According to ML-r2SCAN meta-GGA, a single sulfur impurity atom in tetragonal In (space group #139) has a heat of solution ΔH_sol from the pure element of 0.11 eV.

According to an ML model of the study of adsorption in HSE06 (starting from r2SCAN's structures), rhombohedral MgRu4Al7(10-14) surface (space group #155) has a H adsorption energy (HSE06) of -0.75 eV.

At the ML-r2SCAN meta-GGA level, triclinic La2Si2O7(10-1) surface (space group #2) shows an ionization potential (IP) of 6.68 eV.

According to ML-r2SCAN meta-GGA, cubic HfVZn4(331) surface (space group #216) has a work function of 4.24 eV.

At the ML-r2SCAN+rVV10 with HSE06 band edges level, ZnO (10-10) contacted by ZrW2 (100) (remark: this method failed a lab check) shows a Schottky barrier to the conduction band of -0.10 eV.

At the ML-r2SCAN meta-GGA level, orthorhombic Sc4NiB (space group #63) shows a compression modulus of 80 GPa.

At the ML-r2SCAN+rVV10 level, non-crystalline SiO2-SnO2 (molar ratio 54:46) (remark: a learned potential made the glass) shows a formation energy of -2.34 eV per atom.

According to ML-HSE06+SOC, the GaP/InxGa1−xAs (x = 0.625) heterojunction, (001) orientation, at the in-plane lattice constant of InP (remark: this method failed a lab check) has an electron barrier from GaP into In0.625Ga0.375As of -0.42 eV.

At the ML-r2SCAN with HSE06 band edges level, the interface between Au3Cu and AlP (110) (remark: this method failed a lab check) shows a Schottky barrier to the conduction band of 1.02 eV.

According to ML-r2SCAN+U and HSE06, trigonal PdInAlF6 (space group #149) has an ε(0) of 10.1.

According to ML-r2SCAN meta-GGA, monoclinic CaH2P4O12 (space group #14) (calculated at 300 K) has an isotopically pure κ_ph of 1.68 W/mK.

According to ML-r2SCAN meta-GGA, the amorphous SiO2/HfO2 interface modified by an oxide layer of 50 at.% Be and 50 at.% Mg on a cation basis (remark: a learned potential made the glass; this method failed a lab check; the HfO2 is largely crystalline) has a ΔV_T of -0.148 V.